Calculated results with some random noise added

[approximate HSE06] α-quartz SiO2, Ge-F pair (Ge_Si–F_i) (remark: Ge_Si–F_i can rearrange into a lower defect): (0/-) acceptor level above the valence band = 2.01 eV
[approximate HSE06] HfO2 (Pca2_1, orthorhombic), hafnium–oxygen divacancy (V_Hf–V_O) (remark: the host may rearrange around v_Hf–v_O(0); v_Hf can rearrange into a lower defect): association energy for (V_Hf–V_O) (q = 0) formed from V_Hf (q = -2) + V_O (q = +2) (positive = bound) = 2.64 eV
[approximate r²SCAN] θ-Al2O3 (C2/m, monoclinic), migration of the Br interstitial, 1- charge state (remark: In r2SCAN a form with the displaced host atom further from the guest, or the host further rearranged, lies up to 0.5 eV below the lowest compact form): migration energy along [0 1 0] = 0.98 eV
[approximate HSE06] 4H-SiC (P63mc), vanadium (V, which isn't a vacancy) on Si's site next to interstitial F: (+/0) donor level above the valence band = 0.94 eV
[approximate HSE06] 2H-MoS2 (P6_3/mmc, hexagonal), Ti-vacancy pair (Ti_Mo–V_Mo): association energy for EF at the VBM (positive = bound) = 1.06 eV
[approximate r²SCAN] rock-salt MgO (Fm-3m, cubic), migration of the Zn interstitial, neutral charge state: three-dimensional migration energy = 0.94 eV
[approximate HSE06] bixbyite In2O3 (Ia-3, cubic), Mg-Sn pair (Mg_In–Sn_In) (remark: the host may rearrange around Mg_In(+1)): association energy for Fermi level at the host's own trapped hole's level (positive = bound) = 0.18 eV
[approximate HSE06] Ge-I, As-C pair (As_Ge–C_Ge): association energy for (As_Ge–C_Ge) (q = -1) formed from As_Ge (q = +1) + C_Ge (q = 0) + 2 e⁻ (positive = bound) = -0.02 eV